Estimates for ideal, clean interfaces

Pm-3m TmAu(100) grown on P4/mmm TiAl(110) was studied in ML-estimated r²SCAN+rVV10, where its W_sep equals 2.8 J m⁻².
Within ML-estimated r²SCAN+rVV10, P4/mmm FeNi(101) grown on P63/mmc CuS(0001) is found to have a W_sep of 2.7 J m⁻².